# Learned estimates of DFT results (not simulated directly)

## Ag3AuZn (C2/m)
ML-PBEsol results
resistivity ρ at 300 K: 5.1 μΩ-cm

## PdAl3 (Pm-3m)
ML-r2SCAN results
resistivity ρ at 300 K: 8.2 μΩ-cm

## ScPtAl4 (I4/mmm)
ML-r2SCAN results
resistivity ρ at 300 K: 14.6 μΩ-cm

## ZnNiPt2O4 (P-3m1)
ML-r2SCAN results
resistivity ρ at 300 K: 8.8 μΩ-cm

## Y6Zr3Mo4W2 (I4/mmm)
ML-PBEsol results
resistivity ρ at 300 K: 78 μΩ-cm

## Li2Sm2CuAu3N4 (Cmm2)
ML-r2SCAN results
resistivity ρ at 300 K: 32.7 μΩ-cm

## Nb8InC4 (C2/m)
ML-r2SCAN results
resistivity ρ at 300 K: 72 μΩ-cm

## W3Co (I4/mmm)
ML-PBEsol+SOC results
resistivity ρ at 300 K: 25.2 μΩ-cm

## Ca7In8CoPd16 (P4/mmm)
ML-r2SCAN results
resistivity ρ at 300 K: 21.9 μΩ-cm

## LaZrRh2 (P4/mmm)
ML-PBEsol+SOC results
resistivity ρ at 300 K: 23.4 μΩ-cm

## Ca2AgTi3 (Cm)
ML-r2SCAN results
resistivity ρ at 300 K: 105 μΩ-cm

## TaNi3Ir4 (I4/mmm)
ML-r2SCAN results
resistivity ρ at 300 K: 26.7 μΩ-cm

## Pa5N3 (P4/mmm)
ML-PBEsol results
resistivity ρ at 300 K: 23.8 μΩ-cm

## Mg3Sc3Nb2Rh8 (P-31m)
ML-r2SCAN results
resistivity ρ at 300 K: 15.4 μΩ-cm

## SrCo3Si2 (P6/mmm)
ML-r2SCAN results
resistivity ρ at 300 K: 12.2 μΩ-cm

## TiNiGe (I4/mmm)
ML-r2SCAN results
resistivity ρ at 300 K: 34.7 μΩ-cm